Formula, Symmetry, Method, Product of electrical resistivity ρ and carrier mean free path λ [×10⁻¹⁶ Ω m²]
orthorhombic Ba8 Cu3 In2, Cmmm, ML-r²SCAN, 37.8
monoclinic Au2 Ir1 Pt1 Y8, Pm, ML-r²SCAN, 34.4
orthorhombic Cu2 Sc6 Zn1, Immm, ML-r²SCAN, 33.3
monoclinic Au1 O1 W2, P21/m, ML-r²SCAN, 17.2
Cu15ZnSn4, P4/mmm, ML-r²SCAN, 9.5
rhombohedral Ag3 B1 Sc4, R-3m, ML-r²SCAN, 13.6
rhombohedral Ba3 O6 Pa1, R-3, ML-r²SCAN, 93
tetragonal Co2 Mg5 S4 Ti6, P4/nmm, ML-r2SCAN+rVV10, 31.0